Properties predicted by machine learning.

ML-r²SCAN run on Mo2ZnK2O8 (#164) finished: shear modulus = 19.3 GPa
ML-r²SCAN run on Rb3SbTeSeS2 (#62), (111)-oriented surface finished: surface energy = 0.20 J/m²
ML-HSE06 run on ordered CaSe0.2S0.8 (#12), P_Se (remark: further charges may be stable) finished: (1−/0) level relative to the valence band maximum = 1.24 eV
ML-DD-RSH-CAM run on AgCaSb (#62), H_i (remark: further charges may be stable) finished: (1−/0) level relative to the valence band maximum = 0.00 eV
ML-r2SCAN+rVV10 run on VPdRbS4 (#140), (001)-oriented surface finished: ionization potential (IP) = 4.54 eV
ML-r2SCAN+rVV10 run on K2InAlS4 (I-4) finished: ΔEf = -1.30 eV/atom
ML-r²SCAN run on Cr3In2O12 (#60) finished: bulk modulus B0 = 33.0 GPa
ML-r2SCAN+rVV10 with HSE06 band edges run on Pt3Sn(111)/1L phosphorene (remark: this method failed a lab check) finished: Schottky barrier height for electrons = 0.44 eV